Compound & Space group & System & Method & Remark & Result \\
\hline
Pbca HfO2(010) on Cmc21 Zn2PN3(100) & - & - & ML-r²SCAN+rVV10 & this method failed a lab check & work of separation 2.71 J/m² \\
tetragonal AgLaOS(001)/trigonal TiS$_2$(0001) & - & - & ML-r²SCAN+rVV10 with HSE06 band edges & - & valence offset (film less substrate) -0.02 eV \\
Ca4 S1 Se3 & No. 13 & - & ML-r²SCAN+rVV10 & without LO-TO splitting & highest zone-center phonon 267 cm⁻¹ \\
a-SiLaO$_x$N$_y$ (Si:La = 82:18, O:N = 82:18) & - & - & ML-DFT (r2SCAN) & a learned potential made the glass & formation energy -2.67 eV/atom \\
Fm-3m Pt(111) on Cmc21 ZrGeTe4(010) & - & - & ML-r²SCAN+rVV10 & this method failed a lab check & work of separation 1.49 J/m² \\
Ta12Ni3Ru3CS2 & F-43m & (110) surface & ML-DFT (r2SCAN) & - & work function 4.01 eV \\
V$_2$C/4H-SiC(0001) metal-semiconductor junction & - & - & ML-r²SCAN with HSE06 band edges & this method failed a lab check & electron barrier 1.27 eV \\
fcc Al(111)/orthorhombic InGaN$_2$(100) [wurtzite (11-20)] interface & - & - & ML-r²SCAN+rVV10 & this method failed a lab check & work of separation 2.24 J/m² \\